Properties predicted by machine learning:

compound & symmetry & case & functional & remark & result \\
\hline
BeGa2GeAs4 & I-42m & temperature: 300 & ML-DFT (r2SCAN) & - & mean lattice thermal conductivity with one isotope of each element at 300 K by the Boltzmann equation in r2SCAN 39 W/(m K) \\
cubic V$_{4}$IrGa$_{12}$ & Im-3m & - & ML-DFT (r2SCAN) & - & bulk modulus 116 GPa \\
orthorhombic Sr$_{2}$Si & Pnma & lanthanum-for-strontium substitution & ML-hybrid DFT (HSE06) & further charges may be stable & transition level above valence band (+1/0) 0.8 eV \\
K solute in Pt at 600 K & - & - & ML-DFT (r2SCAN) & - & free energy of segregation to grain boundaries -1.3 eV \\
orthorhombic BaLiF$_{3}$ & Pnma & - & ML-DFT (r2SCAN) & - & bulk modulus 60 GPa \\
Pbcn MgTe$_{2}$O$_{5}$(001)/F-43m gallium arsenide (111)B heterojunction & - & - & ML-r2SCAN+rVV10 with HSE06 band edges & - & valence offset (film less substrate) -1.6 eV \\
Pa-3 PtAs2(100) on C2/m Ga4GeO8(001) & - & - & ML-r2SCAN+rVV10 & this method failed a lab check & work of separation 1.1 J/m² \\
cubic Sc$_{2}$Ce$_{2}$O$_{7}$ & Fd-3m & - & ML-r2SCAN, quasi-harmonic to first order & - & mean linear thermal expansion at 300 K by r2SCAN 12 10⁻⁶/K \\
orthorhombic YRhCd$_{2}$(001) & Cmcm & - & ML-DFT (r2SCAN) & - & work function 3.9 eV \\
hexagonal Ge & P6$_{3}$/mmc & Cr as a dilute alloying solute & ML-DFT (r2SCAN) & - & heat of solution from its element 1.4 eV \\
orthorhombic In$_{6}$Ga$_{8}$IrPd & Pca2$_{1}$ & - & ML-DFT (r2SCAN) & - & plasma frequency 4.3 eV \\
W5Mn2B6 & Amm2 & - & ML-DFT (r2SCAN) & - & mean linear thermal expansion at 300 K 6 ppm/K \\
non-crystalline As$_{0.45}$S$_{0.26}$Se$_{0.18}$Si$_{0.11}$ & - & - & ML-r2SCAN+D3 & a learned potential made the glass & predicted gap without tail states 1.8 eV \\
hexagonal InAg$_{2}$SbTeS(11-20) & P-6m2 & - & ML-RPBE & - & adsorption energy of CH3 by RPBE 1.1 eV \\
non-crystalline Se$_{0.61}$As$_{0.21}$Ge$_{0.18}$ & - & - & ML-hybrid DFT (HSE06) & a learned potential made the glass & predicted gap without tail states 2.3 eV \\
amorphous lutetium oxide/InAlAs$_{2}$ interface & - & - & ML-r2SCAN with hybrid band edges & a learned potential made the glass; this method failed a lab check & electron barrier 1.6 eV \\